A fitted model's guesses (not calculations).

a-Al12Co76Ge12 was studied in ML-r²SCAN (remark: a learned potential made the glass; the modulus is about 15% above a fully relaxed glass's), where its Young's modulus of elasticity equals 145 GPa. amorphous Ta97Zr3 oxynitride with 55% N was studied in ML-r²SCAN+rVV10 (remark: a learned potential made the glass), where its Young's modulus of elasticity equals 147 GPa. Within ML-r²SCAN+rVV10, non-crystalline HfAlOxNy (Hf:Al = 78:22, O:N = 72:28) (remark: a learned potential made the glass) is found to have a Young's modulus of elasticity of 164 GPa. Within ML-r²SCAN+rVV10, amorphous Si52Ga16Se32 (remark: a learned potential made the glass) is found to have a Young's modulus of elasticity of 64 GPa. non-crystalline As21Ba3Se76 was studied in ML-r²SCAN+rVV10 (remark: a learned potential made the glass), where its Young's modulus of elasticity equals 13.8 GPa. Within ML-r²SCAN, a-Fe70Hf18Nb12 (remark: a learned potential made the glass; the modulus is about 15% above a fully relaxed glass's) is found to have a Young's modulus of elasticity of 125 GPa. Within ML-r²SCAN+rVV10, non-crystalline Al0.52Lu0.48O1.5 (remark: a learned potential made the glass) is found to have a Young's modulus of elasticity of 127 GPa. a-B10Co15Fe65Si10 was studied in ML-r²SCAN (remark: a learned potential made the glass; the modulus is about 15% above a fully relaxed glass's), where its Young's modulus of elasticity equals 162 GPa. Within ML-r²SCAN+rVV10, non-crystalline La0.89P0.11O1.61 (remark: a learned potential made the glass) is found to have a Young's modulus of elasticity of 75 GPa. Within ML-r²SCAN+rVV10, amorphous As9Te67Se24 (remark: a learned potential made the glass) is found to have a Young's modulus of elasticity of 17.8 GPa. non-crystalline Zr0.51Hf0.4Ba0.09O1.91 was studied in ML-r²SCAN+rVV10 (remark: a learned potential made the glass), where its Young's modulus of elasticity equals 125 GPa. Within ML-r²SCAN+rVV10, non-crystalline Si–C–H (10 at.% Si, 75 at.% C and 15 at.% H, ρ = 2.257 g/cm³) (remark: a learned potential made the glass) is found to have a Young's modulus of elasticity of 208 GPa.